- AlNiGe4 (space group Pnnm): ML-r²SCAN mean linear thermal expansion at 300 K 12.8 ppm/K
- orthorhombic SrF₂ (strontium fluoride) (space group No. 60): ML-r²SCAN mean linear thermal expansion at 300 K 16.5 ppm/K
- orthorhombic La₃ZnSn₂H₂Pd₂ (space group No. 62): ML-r²SCAN mean linear thermal expansion at 300 K 13.3 ppm/K
- Li3NbO4 (space group I-43m): ML-r²SCAN mean linear thermal expansion at 300 K 19.4 ppm/K
- triclinic Rb₄Ba₂SnP₄ (space group No. 2): ML-r²SCAN mean linear thermal expansion at 300 K 20.6 ppm/K
- tetragonal Na₂UGeO₆ (space group No. 84): ML-r²SCAN mean linear thermal expansion at 300 K 14.4 ppm/K
- monoclinic YAgS₂ (space group No. 14): ML-r2SCAN, quasi-harmonic to first order mean linear thermal expansion at 300 K by r2SCAN 13.2 10⁻⁶/K
- orthorhombic SnMoO₄ (space group No. 31): ML-r2SCAN, quasi-harmonic to first order mean linear thermal expansion at 300 K by r2SCAN 6.6 10⁻⁶/K
- rhombohedral MnFeZnN (space group No. 160): ML-r2SCAN, quasi-harmonic to first order mean linear thermal expansion at 300 K by r2SCAN 11.8 10⁻⁶/K
- cubic ThRhTe (space group No. 216): ML-r2SCAN, quasi-harmonic to first order mean linear thermal expansion at 300 K by r2SCAN 10.2 10⁻⁶/K
- monoclinic La₅SbP₄ (space group No. 12): ML-r2SCAN+rVV10 mean linear thermal expansion at 300 K 9.4 ppm/K
- orthorhombic Rb₆ZnBi₅ (space group No. 59): ML-r2SCAN+rVV10, quasi-harmonic to first order mean linear thermal expansion at 300 K by r2SCAN 27.4 10⁻⁶/K
- orthorhombic Y₂Pd₂Sn (space group No. 71): ML-r2SCAN, quasi-harmonic to first order mean linear thermal expansion at 300 K by r2SCAN 12.5 10⁻⁶/K
- orthorhombic ThAuAl₂ (space group No. 63): ML-r²SCAN mean linear thermal expansion at 300 K 10.7 ppm/K
- monoclinic LiFeP₂O₇ (lithium iron(III) pyrophosphate) (space group No. 4): ML-r2SCAN, quasi-harmonic to first order mean linear thermal expansion at 300 K by r2SCAN 10.2 10⁻⁶/K
- tetragonal Hf₆TiGa₃C₁₃ (space group No. 139): ML-r²SCAN mean linear thermal expansion at 300 K 6.7 ppm/K
- monoclinic Hf₃Cu₂SnC₂ (space group No. 6): ML-r²SCAN mean linear thermal expansion at 300 K 8.5 ppm/K
- hexagonal Mg₂RhIn₃ (space group No. 194): ML-r2SCAN+rVV10, quasi-harmonic to first order mean linear thermal expansion at 300 K by r2SCAN 16.4 10⁻⁶/K
- orthorhombic CdTe₂ (space group No. 18): ML-r2SCAN+rVV10 mean linear thermal expansion at 300 K 12.5 ppm/K
- orthorhombic ReIrSi₂ (space group No. 55): ML-r2SCAN, quasi-harmonic to first order mean linear thermal expansion at 300 K by r2SCAN 6.3 10⁻⁶/K
- CeScPaO6 (space group Imm2): ML-r2SCAN, quasi-harmonic to first order mean linear thermal expansion at 300 K by r2SCAN 9.4 10⁻⁶/K
- triclinic Li₂U₂Bi₂Pb₄S₁₃ (space group No. 1): ML-r²SCAN mean linear thermal expansion at 300 K 16.5 ppm/K
- triclinic Be₂Y₆O₁₁ (space group No. 2): ML-r2SCAN, quasi-harmonic to first order mean linear thermal expansion at 300 K by r2SCAN 8.0 10⁻⁶/K
- orthorhombic KUO₃Br (space group No. 63): ML-r²SCAN mean linear thermal expansion at 300 K 20.7 ppm/K